Q: What does ML-r2SCAN give for the monoclinic Co1 Hf2 Ir1 Sb2(101) surface (Pm, monoclinic)?
A: The ionization potential (IP) is 4.09 eV.

Task: estimate the ML-r2SCAN result for the trigonal Al1 H1 Ra1 Si1(112̄0) surface (P3m1, trigonal).
Answer: ionization potential (IP) 3.58 eV

Q: What does ML-r²SCAN+rVV10 give for the monoclinic S4 Sc1 Tl5(001) surface (C2/m, monoclinic)?
A: The ionization potential (IP) is 4.23 eV.

Task: estimate the ML-r2SCAN result for the trigonal C1 F2 Pr2(0001) surface (P3̄m1, trigonal) (remark: 4f levels left out).
Answer: ionization potential (IP) 3.84 eV

Q: What does ML-r2SCAN give for the monoclinic Al4 O7 Zn1(010) surface (C2/c, monoclinic)?
A: The ionization potential (IP) is 7.12 eV.

Q: What does ML-r2SCAN give for the monoclinic Be4 Hg1 Lu6 Te19 Y4(101̄) surface (C2, monoclinic)?
A: The ionization potential (IP) is 5.03 eV.

Q: What does ML-r2SCAN give for the (101̄) facet of monoclinic Sn₂S₃ (tin sesquisulfide) (P2₁/c, monoclinic)?
A: The ionization potential (IP) is 5.75 eV.

Q: What does ML-r²SCAN+D4 give for the monoclinic Bi1 La1 O1 Se2(100) surface (C2/m, monoclinic)?
A: The ionization potential (IP) is 5.17 eV.